Approximate values from a learned model for possibly hypothetical materials

Formula, Symmetry, Method, Estimated band gap [eV]
triclinic TlAlMgO4, P-1, ML-HSE06 hybrid DFT, 2.86